Neural-network predictions.

Crystal	Space group	Theory	Result
RuZr₃B₄	Pm, no. 6	ML-r²SCAN	reflectance at 633 nm 51.6 %
rubidium niobate (RbNbO₃)	Cc, no. 9	ML-r²SCAN	net magnetization 0.000 μB/atom
Nb₂YCaO₇	Imma, no. 74	ML-r²SCAN	second-order elastic constant C12 110 GPa
V5Cu4Al	P4/mmm	ML-r²SCAN	electrical resistivity times electron mean free path (ρ·λ) for transport along the best axis 9.7 ×10⁻¹⁶ Ω m²
Hf4Nb5Rh2	C2/m	ML-r²SCAN	electrical resistivity times electron mean free path (ρ·λ) for transport along the best axis 9.7 ×10⁻¹⁶ Ω m²
AlZn₇Ca₂	P-4m2, no. 115	ML-r²SCAN	largest intraband plasma frequency 6.88 eV
AlGa₂Rh₄Ni	P4/mmm, no. 123	ML-r²SCAN	Debye temperature θD 445 K
Ba₆Ca₉Sc₆SiIr₇	Pmmm, no. 47	ML-r²SCAN	D_calc 5.15 g/cm³